Properties predicted by machine learning

hexagonal BaTcO3 [P63/mmc] by ML-DFT-r2SCAN → effective mass of a hole (m*h) 3.0 m_0
triclinic NH4TlBr3 [P1], point defect v_{Br} by ML-r²SCAN with HSE06 band edges (remark: further charges may be stable) → acceptor ionization energy (0/-) 1.7 eV
Sr2GeSe4(010) covered by Ti2O(10-10) by ML-r²SCAN+rVV10 (remark: this method failed a lab check) → work of separation per unit area 2.4 J m⁻²
PdSn2 [Fm-3m], (211) surface by ML-DFT-r2SCAN → work function 4.4 eV
P in Pd at 450 K by ML-DFT-r2SCAN → ΔG_seg at grain boundaries -1.3 eV
cubic ScPdAuAl [F-43m] by ML-DFT-r2SCAN → predicted VBM–CBM gap 0.0 eV
trigonal Rb3Mg2PaO6 [P-3m1] by ML-DFT-HSE06 → predicted VBM–CBM gap 4.5 eV
monoclinic Nd5V2O12 [C2/m], point defect Va_{Nd}, growth conditions giving the lowest defect formation energy by ML-r²SCAN with HSE06 band edges (remark: further charges may be stable) → ΔHf (EF = E_VBM + Eg/2) 3.1 eV
NbW4Al [F-43m] by ML-DFT-r2SCAN → rigidity modulus 110 GPa
Mg2MnTe3 [Cc] by ML-r²SCAN+rVV10 (remark: without LO-TO splitting) → highest phonon wavenumber at q = 0 (without LO–TO splitting) 263 cm⁻¹
rhombohedral InBiO2(0001) surface [R-3m] by ML-DFT-r2SCAN → work function 3.7 eV
tetragonal Sr2TiRh3Si4 [P-4m2] by ML-DFT-r2SCAN → rigidity modulus 43 GPa
orthorhombic thallium nickelate [Imm2], neutral point defect v_{O}, O-rich conditions by ML-DFT-r2SCAN → defect formation energy 0.9 eV
trigonal Li5Ta24Se49 [P3m1] by ML-r²SCAN+rVV10 (remark: without LO-TO splitting) → highest phonon wavenumber at q = 0 (without LO–TO splitting) 333 cm⁻¹
junction between CaxPb1−xTiO3 (x = 0.5) and AgSbO3, coherently strained to (001)-oriented Sr0.5Pb0.5TiO3 by an ML model of a dielectric-dependent hybrid + SOC (remark: this method failed a lab check) → band offset CBM(AgSbO3) − CBM(Ca0.5Pb0.5TiO3) -2.0 eV
double-layer SbTe2 by ML-r²SCAN+rVV10 (remark: this method failed a lab check) → separation energy per unit area 0.36 J m⁻²
interface between Ba(110) and YF3(010) (β-YF3 structure) by ML-r²SCAN+rVV10 (remark: this method failed a lab check) → interface separation energy 0.5 J m⁻²
MgZr4ZnSe4N4 [R3m] by ML-r²SCANh (remark: without LO-TO splitting) → highest phonon wavenumber at q = 0 (without LO–TO splitting) 620 cm⁻¹
trigonal RhSeCl [P-3] by ML-DFT-HSE06 → high-frequency dielectric constant ε∞ 8
amorphous Ti70Nb25Ta5 oxide by ML-DFT-r2SCAN (remark: a learned potential made the glass) → εs 30
junction between SrxCa1−xSnO3 (x = 0.5) and SrHfO3, coherently strained to (001)-oriented AgNbO3 by an ML model of a dielectric-dependent hybrid + SOC (remark: this method failed a lab check) → band offset VBM(Sr0.5Ca0.5SnO3) − VBM(SrHfO3) -0.3 eV
a-As-Se-Ca (37 at.% Se and 13 at.% Ca, balance As) by ML-r²SCAN with HSE06's shift (remark: a learned potential made the glass; this method failed a lab check) → predicted Eg (Tauc) 1.5 eV
orthorhombic Dy4Ni3Ir [Pmm2] by ML-DFT-r2SCAN (remark: 4f levels left out) → predicted VBM–CBM gap 0.0 eV
rhombohedral Mn2Bi3 [R-3c] by ML-r²SCAN+rVV10 → rigidity modulus 18 GPa
a-S-As-Zn (25 at.% As and 22 at.% Zn, balance S) by ML-DFT-r2SCAN (remark: a learned potential made the glass) → εs 11
junction between GaAs and In0.4375Al0.125Ga0.4375As0.75Sb0.25, coherently strained to (001)-oriented GaSb by ML-HSE06 + SOC (remark: this method failed a lab check) → band offset CBM(In0.4375Al0.125Ga0.4375As0.75Sb0.25) − CBM(GaAs) 0.1 eV
largely disordered Tc3Zr electrode on a-ZrO2 by ML-DFT-r2SCAN (remark: a learned potential made the glass; this method failed a lab check) → effective work function (EWF) 3.9 eV
tetragonal Mg3Pt12Al [P4/mmm], vacancy-mediated Pt self-diffusion, path: the easiest by ML-r²SCAN on a learned potential's paths → migration energy ΔEm 1.6 eV
orthorhombic sodium zirconium oxide [Cmc21] by ML-HSEsol → predicted VBM–CBM gap 5.4 eV
monoclinic RbEu(SO4)2 [C2/c] by ML-DFT-r2SCAN → predicted VBM–CBM gap 0.4 eV
amorphous indium gallium tin tungsten oxide (Ga/(In+Ga+Sn+W) = 0.18, Sn/(In+Ga+Sn+W) = 0.17, W/(In+Ga+Sn+W) = 0.08) by ML-r²SCAN with HSE06's shift (remark: a learned potential made the glass; this method failed a lab check) → predicted Eg (Tauc) 2.8 eV
MgRu2O5 [C2/m] by ML-DFT-r2SCAN → enthalpy of formation -1.5 eV/atom